Formula, Symmetry, System, Method, Remark, Result
glassy Ba₀.₄₈Ti₀.₃₃Si₀.₁₉O₁.₅₂, -, -, ML-r²SCAN+rVV10, a learned potential made the glass, E 55 GPa
glassy La₀.₅₄Al₀.₃₅Si₀.₁₁O₁.₅₅₅, -, -, an ML model of a learned potential, -, mass density (ρ) 4.89 g/cm³
Ca₄H₄SeSO₁₂, "C2/c, no. 15", -, ML-r2SCAN, -, ΔH_f -2.12 eV/atom
"Si₀.₁₂₅Ge₀.₈₇₅–Si₀.₂₁₈₇₅Ge₀.₇₈₁₂₅ heterointerface, (110) orientation, at the in-plane lattice constant of GaAs", -, -, ML-HSE06 + spin-orbit coupling, this method failed a lab check, VBO (Si₀.₁₂₅Ge₀.₈₇₅ − Si₀.₂₁₈₇₅Ge₀.₇₈₁₂₅) 0.06 eV
"F4̄3m GaSb(110) grown on Pnma SnSe(100), fit 2", -, -, ML-r²SCAN+rVV10 with HSE06 band edges, -, VBO (GaSb − SnSe) 0.36 eV
glassy Zr₀.₆Bi₀.₂₃Ba₀.₁₇O₁.₇₁₅, -, -, ML-r²SCAN+rVV10, a learned potential made the glass, E 80 GPa
amorphous Ba50Al40Hf10 oxide, -, -, ML-r²SCAN with HSE06's shift, a learned potential made the glass; this method failed a lab check, estimated Tauc optical gap 4.97 eV
MnNa₃F₇, "Cm, no. 8", -, ML-HSE06, -, estimated energy band gap 4.35 eV
Zn₃Pd₂Mg₂, "P4₂/mmc, no. 131", -, "ML-r²SCAN, quasi-harmonic to first order", -, mean linear thermal expansion coefficient at room temperature from r2SCAN 17.1 ×10⁻⁶ K⁻¹
ZnIrRhCa₂, "Imm2, no. 44", -, ML-r2SCAN, -, Drude plasma frequency 4.11 eV
Co₅Ti₃B₂, "P4/mbm, no. 127", (310) slab, ML-RPBE, -, energy of chlorine adsorption with the revised Perdew–Burke–Ernzerhof (RPBE) functional -2.11 eV
Hg₆Ag₃Y₃Sr₅Ba₇O₂₄, "Cc, no. 9", -, ML-r2SCAN, -, ΔH_f -2.26 eV/atom
YVO4, I41/a, Cu on Y's site, ML-HSE06, further charges may be stable, acceptor ionization energy (0/-) 1.05 eV
PbSiTeO₆, "P312, no. 149", -, ML-r2SCAN, -, electronic contribution to the dielectric constant 3.99
FeMg₂SiO₅, "I4₁/amd, no. 141", "(101) slab, from the bulk band edges", ML-HSE06, -, ionization potential 4.37 eV
Y2SiO5, P21/c, Ni on Y's site, ML-HSE06, further charges may be stable, (+/0) donor level above the valence band 0.52 eV
CuPbAs₂O₇, "Pbcm, no. 57", -, ML-r²SCAN+U, -, estimated energy band gap 2.35 eV
SnLi₂Te₃, "Imm2, no. 44", -, ML-r2SCAN, -, compression modulus 23.7 GPa
CsK7Be8As8, C2/m, As on Be's site, ML-DD-RSH-CAM, further charges may be stable, acceptor ionization energy (0/-) 1.23 eV
Cmce NdOS(110) with a F4̄3m AlAs(110) overlayer, -, -, ML-r²SCAN+rVV10, this method failed a lab check, W_sep 0.94 J/m^2
MgAl4As4Te, P21, -, ML-r2SCAN, -, total (electronic + ionic) dielectric constant 9.8
AlLi₂B₅O₁₀, "P1, no. 1", -, ML-r2SCAN, -, estimated energy band gap 6.35 eV
InAl2BS6, P31, -, ML-G0W0 with spin-orbit coupling, -, estimated energy band gap 3.63 eV
Sn2Rh3Au2, C2/m, -, ML-r2SCAN, -, estimated energy band gap 0.00 eV